Learned estimates of DFT results for known or invented materials.

Q: What does ML-DFT (r2SCAN) give for the lanthanum scandium osmium oxide La2ScOsO6 in P2_1/c (at 300 K)?
A: The frequency below which phonons contribute 90% of κ_L is 157 cm^-1.

Q: What does ML-r2SCAN+U give for Ce6Pu3Te2SeO12 in R3m (at 300 K)?
A: The frequency below which phonons contribute 90% of κ_L is 124 cm^-1.

Q: What does ML-DFT (r2SCAN) give for Ga5As3S3 in Pmm2 (at 300 K)?
A: The frequency below which phonons contribute 90% of κ_L is 98 cm^-1.

Q: What does ML-r2SCAN+rVV10 give for RbAs2S4 in P-1 (at 300 K)?
A: The frequency below which phonons contribute 90% of κ_L is 104 cm^-1.

Task: estimate the ML-r2SCAN+U result for NiFe2SiO6 in R3 (at 300 K).
Answer: frequency below which phonons contribute 90% of κ_L 185 cm^-1

Q: What does ML-DFT (r2SCAN) give for Li3Sc3Ti2Ge4O18 in Pmc2_1 (at 300 K)?
A: The frequency below which phonons contribute 90% of κ_L is 201 cm^-1.

Q: What does ML-r2SCAN+rVV10 give for ordered Mg2Al0.5In1.5TeSe4 in P4mm (at 300 K)?
A: The frequency below which phonons contribute 90% of κ_L is 81 cm^-1.

Q: What does ML-DFT (r2SCAN) give for MgZnS2 in I41/amd (at 300 K)?
A: The frequency below which phonons contribute 90% of κ_L is 180 cm^-1.

Task: estimate the ML-DFT (r2SCAN) result for the strontium lanthanum gallium nitride Sr18LaGa4N17 in P3m1 (at 300 K).
Answer: frequency below which phonons contribute 90% of κ_L 123 cm^-1

Task: estimate the ML-DFT (r2SCAN) result for CsRbLi2TeO5 in P1 (at 300 K).
Answer: frequency below which phonons contribute 90% of κ_L 296 cm^-1

Task: estimate the ML-DFT (r2SCAN) result for the cadmium tin telluride Cd2SnTe3 in R3m (at 300 K).
Answer: frequency below which phonons contribute 90% of κ_L 65.2 cm^-1

Q: What does ML-r2SCAN+rVV10 give for Sr2SnSe2Te2 in Ama2 (at 300 K)?
A: The frequency below which phonons contribute 90% of κ_L is 97 cm^-1.

Q: What does ML-DFT (r2SCAN) give for MgHgS2 in Pna21 (at 300 K)?
A: The frequency below which phonons contribute 90% of κ_L is 149 cm^-1.

Q: What does ML-DFT (r2SCAN) give for La3ONS2 in C2/m (at 300 K)?
A: The frequency below which phonons contribute 90% of κ_L is 122 cm^-1.

Q: What does ML-DFT (r2SCAN) give for La8Te3SeO8 in Cc (at 300 K)?
A: The frequency below which phonons contribute 90% of κ_L is 176 cm^-1.

Q: What does ML-r2SCAN+U give for Mn2Co3Mo2PdO15 in P-31c (at 300 K)?
A: The frequency below which phonons contribute 90% of κ_L is 196 cm^-1.